Estimates, from a fitted model

# ML-estimated enthalpy of formation [eV/atom]; ML-estimated mean atomic volume [Å³]
MgFe₆S₆ (magnesium iron sulfide): -0.64 16.2
YAl2Ni: -0.65 17.7
Fe₄V₂O₉ (iron vanadium oxide) [P3̄c1]: -1.96 10.7
KN₁₀ (potassium nitride): 0.37 14.5
AgYbCl₄ (silver ytterbium chloride): -1.87 25
Ru-Pd compound Ru₇Pd: 0.02 13.7
Co₂.₅Ni₀.₅O₄ (cobalt nickel oxide): -1.34 9.4
ZnGaO₄ (zinc gallium oxide): -1.41 10.4
B0.99Te0.01: -0.10 7.8
KSe (potassium selenide): -1.10 35
Ce5Ir2: -0.60 28
Pb₂SN₂: 0.19 20
SrSm₂O₄ (strontium samarium oxide): -3.58 15.6
GaNb₃Se₃I₃Br₉: -0.89 32
Mn₃In₂Si₃O₁₂: -2.56 11.1
NiMoS₄ (nickel molybdenum sulfide): -0.56 17.7
MnK₂O₂ [P3̄m1]: -1.73 18.0
CsClP₄ [C2/c]: -0.65 29
Sr₃PbW₃I₂₀ (strontium lead tungsten iodide): -0.74 40
Ce2FeO3: -3.01 14.6
Cs₂PdBr₄ (cesium palladium bromide): -1.44 42
PCu: -0.13 15.1
Sc₂C₂ (scandium carbide): -0.71 12.6
NaH₂ISe: -0.61 25